| compound | symmetry | case | method | ionization potential (IP) [eV] |
|---|---|---|---|---|
| BeCoBHO4 | P-1 | (100) surface, from the bulk band edges | ML-HSE06 | 6.79 |
| monoclinic Ga1 Nb1 O6 Sr2 | C2/m | (111) slab, from the bulk band edges | ML-HSE06 | 7.07 |
| tetragonal Ca1 F8 Mg2 Sr1 | I-4 | (100) slab, from the bulk band edges | ML-r2SCAN | 9.40 |
| monoclinic Mg1 O16 S2 Sc6 | C2 | (100) slab, from the bulk band edges | ML-r2SCAN | 6.94 |
| orthorhombic Cr1 Ga2 La3 O9 | P2_12_12_1 | (012) slab, from the bulk band edges | ML-HSE06 | 6.14 |
| HgZn2S3 | Cmc21 | (010) surface, from the bulk band edges | ML-r²SCAN+rVV10 | 6.13 |
| triclinic Cd1 Gd1 O7 Sb1 Ti1 | P1 | (1-21) slab, from the bulk band edges | ML-HSE06 | 7.91 |
| hexagonal manganese sulfide | P6_3mc | (10-11) slab, from the bulk band edges | ML-HSE06 | 6.95 |
| monoclinic Rb2 Te3 Th1 | C2/m | (010) slab, from the bulk band edges | ML-r²SCAN+rVV10 | 4.60 |
| MgFe2O(BO3)2 | R32 | (10-14) surface, from the bulk band edges | ML-r²SCAN+U | 7.62 |
| triclinic Co1 Mo1 O7 V1 | P-1 | (011) slab, from the bulk band edges | ML-HSE06 | 9.62 |
| monoclinic Ca1 S4 Si1 Zn1 | P2_1/m | (001) slab, from the bulk band edges | ML-r²SCAN+rVV10 | 5.16 |
| tetragonal Mg6 O8 V1 Zn1 | P4/mmm | (111) slab, from the bulk band edges | ML-r²SCAN+U | 2.80 |
| triclinic Au1 Mn1 O4 P1 | P-1 | (011) slab, from the bulk band edges | ML-HSE06 | 7.02 |
| monoclinic Cl6 S1 Tl2 | C2/m | (311) slab, from the bulk band edges | ML-r²SCAN+U+rVV10 | 7.04 |
| tetragonal magnesium fluoride | P4_2/mnm | (110) slab, from the bulk band edges | ML-HSE06 | 11.16 |